# Surrogate-model predictions for possibly hypothetical materials (not simulated directly)

ML-DD-RSH-CAM run on osmium sesquisilicide (Os2Si3) in Pbcn, No. 60, Si-site As (As(Si)) (remark: further charges may be stable) finished: acceptor level (0/-) above Ev = 1.36 eV
ML-HSE06 run on Cu2ZnGeS4 in I-4, Ga on Ge's site (remark: further charges may be stable) finished: acceptor level (0/-) above Ev = 0.07 eV
ML-r2SCAN+D3 run on non-crystalline germanium-silicon-arsenic-selenium (14 at.% Ge, 17 at.% Si, 26 at.% As and 43 at.% Se) (remark: a learned potential made the glass) finished: formation energy per atom (ΔEf) = -0.15 eV per atom
ML-r2SCAN+rVV10 run on non-crystalline Ti22.1Ca6.6Nb5.9O65.5 (remark: a learned potential made the glass) finished: formation energy per atom (E_form) = -3.26 eV per atom
ML-DD-RSH-CAM run on Sr2GaGeN in P21/m, Li on Sr's site (remark: further charges may be stable) finished: acceptor level (0/-) above Ev = 0.00 eV
ML-r2SCAN+rVV10 on a learned potential's paths run on Bi14H14AgN5O3 in P2/c, No. 13, Vac(Ag) migration, ion charge: 1, path: the easiest finished: activation barrier for hopping = 1.08 eV
ML-HSE06 + spin-orbit coupling run on junction between In0.75Ga0.25As and Al0.25Ga0.75As0.25Sb0.75 on In0.75Al0.25As(110) (remark: this method failed a lab check) finished: ΔEc (Al0.25Ga0.75As0.25Sb0.75 relative to In0.75Ga0.25As) = 0.92 eV
ML-r2SCANh run on Y2HgO4 in Fd-3m, No. 227 finished: static εr = 18.3
ML-r2SCAN run on CaRuO4 in Pbcn, No. 60 (remark: without LO-TO splitting) finished: top zone-centre optical mode = 826 cm⁻¹
ML-HSE06 + spin-orbit coupling run on junction between Al0.9375Ga0.0625As0.375P0.625 and GaAs0.8125P0.1875 on GaAs(110) (remark: this method failed a lab check) finished: ΔEc (GaAs0.8125P0.1875 relative to Al0.9375Ga0.0625As0.375P0.625) = 0.12 eV
ML-HSE06 + spin-orbit coupling run on junction between Hg0.125Mg0.875Se and Hg0.25Mg0.75Se on In0.375Al0.625As(001) (remark: this method failed a lab check) finished: ΔEc (Hg0.25Mg0.75Se relative to Hg0.125Mg0.875Se) = -0.34 eV
ML-r2SCAN+rVV10 run on amorphous Hf46Al29Te20Si5 oxide (remark: a learned potential made the glass) finished: density ρ = 6.65 g/cm3